Estimates, from a fitted model

Columns: ML-estimated stiffness coefficient C11 [GPa]; ML-estimated volume per atom V₀ [Å³]
TbCrBiO6 (#163), 165, 14.00
TbAs0.6Sb0.4, 151, 26.6
Fe0.99Mg0.01NO3 (#167), 145, 11.12
PbMg0.1Nb0.9O3, 165, 13.76
Nb10.9Ni2.1, 256, 16.85
Rb4Ca3Zn6O11, 120, 15.47
GeRh5, 344, 13.92
Ho0.85La0.15, 68, 31.8
SrNiAl9, 102, 18.71
KRbF2, 62, 20.6
Dy2ZrMn2O9, 312, 11.45
PtSiO4, 319, 11.20
Zn0.666Ag0.074Fe0.18Mg0.08Al2O4, 289, 9.68
Ge2Zn, 99, 20.0
Co8Ge2IrRh, 269, 12.06
LaO2 (I4/mmm), 228, 14.88
VIn, 170, 17.72
CaY2O4, 176, 13.82
LuAg2Sn, 113, 20.5
Al0.72In0.08Pt6.32W0.88, 353, 14.88
Al0.8W0.88Cu0.632Co5.688, 306, 11.59
Hf0.98Ti0.02O0.87, 365, 12.86
Fe2.925Ca0.081Mg0.069Al1.75Ga0.15Si3O12, 302, 9.62
Cu2.8992Ni0.05Al0.9088Ti0.142, 175, 12.65
CsBaF3, 66, 23.5
iron monoantimonide, 152, 17.70
TiB1.379Si0.591, 415, 10.46
europium fluorobromide, 89, 21.6
AlRhCu2, 230, 12.73
Pt2.9O1.1, 319, 13.76
Rb3Li2ZnI7, 21.0, 38.4
Zr5Si4, 273, 18.07